## Ba3NdRu2O9 (P63/m)
ML-r²SCANh results
total (electronic + ionic) dielectric constant: 23.1

## Sr2OTe (P4/nmm)
ML-r²SCAN and r²SCAN+rVV10 results
total (electronic + ionic) dielectric constant: 12.1

## InGaTeSeS (Pbcn)
ML-r²SCAN and r²SCAN+rVV10 results
total (electronic + ionic) dielectric constant: 10.8

## C10H8Cl4O6Pb (C2/c)
ML-r²SCAN results
total (electronic + ionic) dielectric constant: 6.30